Q: What does ML-HSE06 give for the v_N defect in Nd2InN3 (Pnma) (remark: further charges may be stable; 4f levels left out)?
A: The transition level above valence band (+1/0) is 1.67 eV.

Q: What does ML-r2SCAN give for the AuZn/CdS(0001) interface?
A: The interface energy is 0.36 J/m².